Rough figures, taken from calculations and perturbed at random.

System: W_i diffusion in diamond-cubic Ge (neutral charge state) (remark: At the highest saddle the closed shell isn't the lowest electronic state; If the spin changes on the way, to 2 unpaired electrons, the barrier in r2SCAN in the smaller cell could be as low as 0.76 eV; If the spin changes on the way, to 4 unpaired electrons, the barrier in r2SCAN in the smaller cell could be as low as 0.84 eV); functional: approximate HSE; 3D migration barrier: 1.5 eV.
Property: migration energy barrier along the [1 0 0] direction; system: V_O-mediated C_O diffusion in zircon-type HfSiO4 (neutral charge state) (remark: In r2SCAN a form with the empty site further from the guest, or the host further rearranged, lies up to 0.8 eV below the lowest compact form); approximate HSE value: 1.75 eV.
As for Ag migration by the interstitial mechanism in LaAlO3 (R-3c, rhombohedral, charge +1), the 3D migration barrier with approximate r²SCAN comes out at about 1.41 eV.
The 3D migration barrier for interstitial vanadium diffusion in ordered zinc-blende Si0.5Ge0.5 (2+ charge state, unpaired electrons: 3), according to approximate HSE, is 1.3 eV.
Checked the approximate HSE 3D migration barrier for S_i diffusion in corundum Al2O3 (2+ charge state) and got 1.89 eV.
The migration energy barrier along the [0 0 1] direction obtained with approximate HSE for Al_i diffusion in β-Si3N4 (3+ charge state) is about 0.11 eV.
The value we adopt for the approximate r²SCAN migration energy barrier E_m parallel to the (0 0 1) plane of Pt_i diffusion in hexagonal BN (neutral charge state) is 0.22 eV.
If approximate r²SCAN is used for Cr_i diffusion in rutile TiO2 (3+ charge state, unpaired electrons: 3) (remark: By the program's test, r2SCAN's top is a crossing of two electronic states, and not a smooth saddle), the resulting migration energy barrier along the [0 0 1] direction is 1.6 eV.
